Task: estimate the ML-r²SCAN result for BaLiVN3 (C2/m).
Answer: distance to the next conduction band of its spin 0.2 eV

Q: What does ML-r²SCAN give for PuCdO4 (Pnc2, No. 30)?
A: The distance to the next conduction band of its spin is 0.1 eV.

Q: What does ML-r2SCAN+rVV10 give for UCaAu2Te4 (P2/m, No. 10)?
A: The distance to the next conduction band of its spin is 0.1 eV.

Task: estimate the ML-r2SCAN+U result for Co2GeO3 (P-1).
Answer: distance to the next conduction band of its spin 0.1 eV

Task: estimate the ML-r2SCAN+U result for Cr3MgO6 (Cm, No. 8).
Answer: distance to the next conduction band of its spin 0.6 eV

Task: estimate the ML-r2SCAN+U result for Sr2Gd2CdMnO8 (C2/m).
Answer: distance to the next conduction band of its spin 0.3 eV

Task: estimate the ML-r²SCAN result for scheelite EuLiF4.
Answer: distance to the next conduction band of its spin 0.0 eV

Task: estimate the ML-r2SCAN+U result for CaNiSnO9P2 (P-1, No. 2).
Answer: distance to the next conduction band of its spin 0.5 eV